Estimates, from a fitted model

compound | ML-estimated formation enthalpy [eV/atom]
Cd1 Co1 F11 Li1 P1: -2.6
BClO: -1.9
Cu1 Ga2 O4: -1.9
RbCuBr3 (rubidium copper bromide): -1.1
CaFGaGeO4: -2.7
Ca3NaNbO6 (calcium sodium niobium oxide): -3.1
NaAlH2F6: -2.9
CsInS3O8: -1.6
Zr8O15: -3.8
V3MoPb2N3O8: -1.6
I2 O4 Pt1 S2: -0.74
intermetallic Rh4Y5: -0.75
CdCo2Se4 (cadmium cobalt selenide): -0.43
Rb2Sn0.9884Te0.0116Cl6 [Fm-3m]: -1.7
LiCr4F13 (lithium chromium fluoride) [I-4]: -3.0
Cl1 Ga1 O1: -1.9
Cu6 F4 S9: -0.60
ErAl2H9 (erbium aluminum hydride): -0.18
RbYbF4 (rubidium ytterbium fluoride) [P-6]: -3.9
intermetallic YCo [Pm-3m]: -0.16
intermetallic IrAl3: -0.70
Ru0.4Ti0.6S1.95 (ruthenium titanium sulfide): -1.1
Ba3Co6Ge2O16: -1.9
Ba2 F2 S1: -3.5